Within ML-r²SCAN, tetragonal BaNi₂LaIr [P4/mmm, No. 123] is found to have an elastic constant C44 of 13.5 GPa.
Within ML-r2SCAN+rVV10 shifted to the HSE06 gap, orthorhombic Sr₂CaTe₃ [Fddd, No. 70] is found to have a linear absorption coefficient (direct transitions, 589 nm) of 0.0 per μm.